Predictions of a model fitted to DFT for possibly hypothetical materials

crystal	symmetry	functional	bulk resistivity × electron mean free path [×10⁻¹⁶ Ω m²]
Zn6PdNiSr2	Fm-3m, no. 225	ML-r2SCAN	22.1
Y2PdTa2	C2/m	ML-r2SCAN	18.8
Ba2Mn2Si5Pd4Au9	Ibam, no. 72	ML-r2SCAN	26.3
Zr3C	Cmcm	ML-r2SCAN	18.0